Formula	Symmetry	Case	Functional	Remark	Result
Co2V2O7	Fdd2	V migration by the vacancy mechanism, charge: 3, path: the easiest	ML-r²SCAN+U on a learned potential's paths	-	migration energy 1.72 eV
RhCu6Y7O21	No. 148	neutral Cu vacancy, Cu-rich chemical potentials	ML-DFT-r2SCAN	-	defect formation enthalpy ΔHf 3.34 eV
Al	No. 194	dilute-limit Si incorporation	ML-DFT-r2SCAN	-	heat of solution ΔH_sol from the pure element 0.67 eV
LaKO2	No. 166	-	ML-DFT-r2SCAN	-	G 36.7 GPa
Co2Mn	No. 63	(0 1 0)-oriented surface	ML-DFT-r2SCAN	-	surface energy γ 2.29 J m⁻²
ZnPt4Hf	No. 216	-	ML-DFT-r2SCAN	without LO-TO splitting	highest-frequency Γ mode without LO–TO splitting 257 cm⁻¹
IrZr6Se2	No. 189	-	ML-DFT-HSE06	-	estimated band gap 0.00 eV
Hf2Li4Na4Si3O15	No. 12	-	ML-DFT-r2SCAN	-	conduction-band effective mass 2.07 m_e
AlZr16Si7	No. 97	-	ML-DFT-r2SCAN	-	bulk elastic modulus 128 GPa
Na2F	No. 164	-	ML-DFT-r2SCAN	-	bulk elastic modulus 18.2 GPa
Nb9Tl2Sb6Se19	P-1	-	ML-DFT-HSE06	-	estimated band gap 0.37 eV
FeGaO3	No. 12	(1 1 -2)-oriented surface	ML-r²SCAN+rVV10	-	ionization energy 6.16 eV
amorphous SiO2/HfO2 with an oxide layer of 75% Sr and 25% W	-	-	ML-DFT-r2SCAN	a learned potential made the glass; this method failed a lab check; the HfO2 is largely crystalline	Vth change -0.915 V
Au4Pd7Hf	No. 2	(0 0 1)-oriented surface	ML-RPBE	-	energy of adsorption of CO (GGA-RPBE) -0.93 eV
IrYGe2	No. 11	-	ML-DFT-r2SCAN	-	ħω_p 4.14 eV
Ca2Sc4GaCu3O8	Pmmn	-	ML-DFT-r2SCAN	-	G 61 GPa
FeAl2Y2La3O12	No. 147	-	ML-DFT-r2SCAN	-	bulk elastic modulus 183 GPa
Co12Pr3As5S3	No. 10	-	ML-r²SCAN+rVV10	-	bulk elastic modulus 131 GPa
monolayer zirconium disulfide contacted by arsenic(01-12)	-	-	ML-r²SCAN+rVV10 with HSE06 band edges	this method failed a lab check	Schottky barrier height for electrons 0.27 eV
ordered Ta0.6Nb0.4IrO4	No. 12	-	ML-DFT-r2SCAN	-	G 96 GPa
AgMgSb	No. 216	(1 1 1)-oriented surface	ML-r²SCAN+rVV10	-	surface energy γ 0.79 J m⁻²
AgCl	Pa-3	-	ML-DFT-r2SCAN	without LO-TO splitting	highest-frequency Γ mode without LO–TO splitting 176 cm⁻¹
interface between ScIn3 and zinc selenide (110)	-	-	ML-DFT-r2SCAN	-	interfacial energy per unit area (γ_int) -0.14 J m⁻²
MgTl2SiP4	I-42m	at 300 K	ML-DFT-r2SCAN	-	κL (isotopically pure) 8.4 W/mK
interface between TiIr3 and Cd2SeTe(001)	-	-	ML-DFT-r2SCAN	-	interfacial energy per unit area (γ_int) 1.06 J m⁻²
GaRbSi7Te12	No. 1	(1 -1 3)-oriented surface	ML-r²SCAN+rVV10	-	ionization energy 5.18 eV
YAs	No. 62	interstitial As (As_i) diffusion, path: the easiest	ML-r²SCAN on a learned potential's paths	-	migration energy 0.54 eV
CaCrTiP3O12	No. 161	absolute temperature 300 K	ML-r²SCAN+U	-	κL (isotopically pure) 1.98 W/mK
SnZnAg2S4	No. 121	Sr-for-Ag substitution, in the growth environment that most promotes this defect	ML-r²SCAN+rVV10 with HSE06 band edges	further charges may be stable	defect formation energy E^f for a mid-gap Fermi level 1.23 eV
Ga0.25In0.75As/Al0.4375In0.5625As, coherently strained to (110)-oriented InP	-	-	ML-HSE06 + SOC	this method failed a lab check	valence band offset ΔEv (positive if lower in the second layer) 0.31 eV
strontium vanadate fluorapatite (V3Sr5O12F)	-	Mo-for-vanadium substitution	ML-DFT-HSE06	further charges may be stable	(1+/0) thermodynamic transition level above the valence band edge 4.42 eV
a-Co–Hf–Fe–B (33 at.% Co, 19 at.% Hf, 11 at.% Fe and 37 at.% B)	-	-	ML-DFT-r2SCAN	a learned potential made the glass; the modulus is about 15% above a fully relaxed glass's	E 202 GPa